Machine-learning estimates for real and hypothetical materials

Compound, Symmetry, Method, Total magnetic moment per atom [μB/atom]
TiCu2Ge2PbS5, #36, ML-r²SCAN+rVV10, 0.00
InZn17Hg17CsSe36, #1, ML-HSEsol, 0.00